formula  symmetry  theory  vibrational Helmholtz energy A_vib at 50 K [meV atom⁻¹]
In₂SbSeS  P1, triclinic  ML-r2SCAN+rVV10  24.2
ZrPdSe2I2Cl6  C2/m  ML-r2SCAN+rVV10  27.0
KGdN₄O₁₂  C2/c, monoclinic  ML-r2SCAN  101.5
GdYAl₂Te₄  P2/m, monoclinic  ML-r2SCAN+rVV10  20.8
RhF₃ (rhodium(III) fluoride)  Fd3̄m, cubic  ML-r2SCAN  60.4
Y₄S₃  C2/m, monoclinic  ML-r2SCAN  34.3
ErAuIn  F4̄3m, cubic  ML-r2SCAN  16.6
Ca₂(PO₄)(OH)  P1̄, triclinic  ML-r2SCAN  104.2
La₄Y₃Pd₂O₁₃  I4₁/a, tetragonal  ML-r2SCAN  53.7
Ba3Sn4P6  P21/m  ML-r2SCAN  29.5
NaScBr4  P212121  ML-r2SCAN+rVV10  21.4
CuMnPb₂S₆  C2, monoclinic  ML-r2SCAN+rVV10  31.5
BaCaZnP₂  Cmc2₁, orthorhombic  ML-r2SCAN+rVV10  31.6
RbUV₂O₈  P3̄m1, trigonal  ML-r2SCAN+U  64.9
half-Heusler GdNiSb  -  ML-r2SCAN  24.1
Zn10Ge2Mo2W  I4/mmm  ML-r2SCAN  28.7
Sr₉O₂F₁₄  P3̄, trigonal  ML-r2SCAN  40.0
CaMnTeO₆  P4mm, tetragonal  ML-r2SCAN+U  74.7
NaMgBr₃  R3̄, rhombohedral  ML-r2SCAN  23.1
V₂SnTeO₈  Cmmm, orthorhombic  ML-r2SCAN+U  74.1
HfNi₈Ge₇Au₈  Cmm2, orthorhombic  ML-r2SCAN  25.3
ordered Sr₀.₅Ca₀.₅GaNO₂  R3̄, rhombohedral  ML-r2SCAN  67.5
RuGeP3O11  R-3c  ML-r2SCAN  97.1
Pt₂TiGe  I4/mmm, tetragonal  ML-r2SCAN  24.8